Values estimated by a neural network for materials that may not exist (not simulated directly):

MoCa/zirconia by ML-r²SCAN (remark: a learned potential made the glass) → unrelaxed W_sep 3.11 J m⁻²
tetragonal Cu2InBTe4 (I-4) by ML-HSEsol → optical permittivity ε_opt 9.8
orthorhombic scandium(III) sulfide (Fddd), S-site As by ML-DD-RSH-CAM (remark: further charges may be stable) → ε(0/−) − Ev 1.24 eV
orthorhombic Ti3Cu48Si2 (Cmmm) by ML-r²SCAN → resistivity ρ at 300 K 17.9 μΩ-cm
cubic ordered In0.25Ga0.75P (P-43m), interchange of one Ga atom and one In atom, charge: 0 by ML-r²SCAN → formation energy of a close antisite pair -0.14 eV
lead metastannate/lanthanum scandate interface, pseudomorphic on LaInO3(001) by an ML model of a dielectric-dependent hybrid with spin–orbit coupling (remark: this method failed a lab check) → conduction band offset (LaScO3 relative to PbSnO3) 2.61 eV
Rb4V2O7 (P-3m1) by ML-r²SCAN → static dielectric constant ε0 7.9
tetragonal OsNiAl2 (P4/mmm), (103) slab by ML-r²SCAN → workfunction 4.71 eV
MgRuRh2O (P4/mmm) by ML-r²SCAN → ΔHf -0.53 eV/atom
orthorhombic Tm3Sb (Pmmm) by ML-r²SCAN+rVV10 → bare plasma frequency ωpl 2.65 eV
hexagonal Y3MnGaTe7 (P6_3) by ML-HSE → optical permittivity ε_opt 9.5
tetragonal MgP2 (P4_12_12), P self-interstitial, at the allowed chemical potentials that minimize its formation energy by ML-r²SCAN+rVV10 with HSE06 band edges (remark: further charges may be stable) → defect formation energy with EF halfway between the VBM and CBM 2.02 eV
bilayer Al2Si4S11 by ML-r²SCAN+rVV10 (remark: this method failed a lab check) → energy per unit area required to separate the layers 0.229 J m⁻²
zinc tungstate (010) deposited on InGaAs2 (100) [zincblende (110)] by ML-r²SCAN+rVV10 with HSE06 band edges → valence band offset (ZnWO4 relative to InGaAs2) -3.13 eV
monoclinic Mg8Pd2Pt (Cm) by ML-r²SCAN → bare plasma frequency ωpl 5.65 eV
monoclinic ScTaO3S (P2_1/c) by ML-r²SCAN+rVV10 → electron effective mass 1.14 m_0
orthorhombic ScAg3In (Cmcm), neutral Ag vacancy defect, Ag-rich conditions by ML-r²SCAN → defect formation energy 0.66 eV
orthorhombic Al2GeO4 (Ama2) by ML-r²SCAN (remark: without LO-TO splitting) → highest-frequency Γ mode without LO–TO splitting 958 cm-1
cesium bromide (110) covered by magnesium iodide (0001), fit 2 by ML-r²SCAN+rVV10 (remark: this method failed a lab check) → work per unit area to separate the interface into two free surfaces 0.17 J m⁻²
Te0.42Ge0.31Se0.21Sb0.06 glass by ML-r²SCAN (remark: a learned potential made the glass) → εs 22.3
yttrium dititanate (100) covered by titanium aluminide (101) by ML-r²SCAN+rVV10 (remark: this method failed a lab check) → work per unit area to separate the interface into two free surfaces 1.67 J m⁻²
1L-Bi2Se3 in contact with zirconium silicon selenide by ML-r²SCAN+rVV10 with HSE06 band edges (remark: this method failed a lab check) → electron barrier height -0.42 eV
monoclinic Ni2Ga2O5 (Cm) by ML-HSE → estimated E_gap 3.02 eV
silicon ditelluride (10-10)/gallium arsenide (110) stack by ML-r²SCAN+rVV10 with HSE06 band edges (remark: this method failed a lab check) → electron barrier height 0.81 eV